Surrogate-model predictions for possibly hypothetical materials (not calculations)

We ran ML-DFT (r2SCAN) on LaNi₂Sn (space group Cmcm) and found that its reflectance (650 nm) is 53.3 %.
When K₅(CN₂)₃ (space group Im-3m) is calculated with ML-DFT (r2SCAN), the reflectance (650 nm) is 5.6 %.
When SrAuGa₄ (space group Cmcm) is calculated with ML-DFT (r2SCAN), the reflectance (650 nm) is 71.6 %.
We ran ML-DFT (r2SCAN) on Zr₈Sc₇BiSe₇S (space group Cmcm) and found that its reflectance (650 nm) is 51.9 %.